At the ML-DD-RSH-CAM level, an interstitial hydrogen atom (H(i)) in cubic YSc3O6 (space group Ia-3) (remark: further charges may be stable) shows a transition level above valence band (+1/0) of 4.98 eV. According to ML-DFT-HSE06, monoclinic Rb2BaNpS4 (space group P2/m) has an estimated band gap of 2.29 eV. At the ML-r2SCAN+rVV10 with HSE06 band edges level, HgCdTe2 (001) [zincblende (100)]/cubic C (111) shows a valence offset (film less substrate) of 1.09 eV. At the ML model of a learned potential level, a-As43S5Sb47Si5 shows a density of 5.34 g/cm³. According to ML-DFT-r2SCAN, tetragonal Y2Ir4AlSn3 (space group P-4m2) has a shear modulus of 26.4 GPa. According to ML-DFT-r2SCAN, Cs3Ga2F9 (space group P63/mmc) has an estimated band gap of 7.05 eV. According to ML-DFT-r2SCAN, monoclinic ordered Cs0.25Rb0.75GaS3 (space group P21/c) (remark: without LO-TO splitting) has a highest zone-center phonon of 489 cm⁻¹. According to ML-r2SCAN+rVV10, a LaPd3 (110)/CuAlS2 (110) stack (remark: this method failed a lab check) has a work of separation of 1.72 J/m².